Learned estimates of DFT results for materials that may not exist (not simulated directly)

Within ML-r²SCAN, the Mg-Ni-Pd compound MgNiPd4 [Pmmm] is found to have an energy of formation of -0.25 eV/atom. The neutral point defect V(K) in potassium sodium rhenium hydride (KNaReH9) [Pnma] (K-rich) was studied in ML-r²SCAN, where its defect formation energy equals 4.71 eV. Within an ML model of a dielectric-dependent hybrid + SOC, the β-In0.25Al0.75GaO3/β-Ga0.5Al1.5O3 heterojunction, strained to β-In0.25Ga1.75O3 (−201) (remark: this method failed a lab check) is found to have an electron barrier from the first layer into the second of 0.60 eV. lanthanum molybdenum nitride (LaMoN3) [R3c] was studied in ML-r²SCAN+rVV10, where its mean lattice thermal conductivity with one isotope of each element at 300 K by the Boltzmann equation in r2SCAN equals 6.3 W/(m K). bilayer Lu2CCl2 was studied in ML-r²SCAN+rVV10 (remark: this method failed a lab check), where its work of separation equals 0.236 J/m². CaWO4 (001) covered by RuAl (110) was studied in ML-r²SCAN+rVV10 with HSE06 band edges, where its electron barrier equals 1.35 eV. Within ML-r²SCAN, the (10-10) surface of Mg2Bi2Tc2O9 [P-3c1] is found to have a surface energy of 1.04 J/m2. The (120) surface of Te4Pd [I4/m] was studied in ML-r²SCAN, where its work function equals 4.76 eV.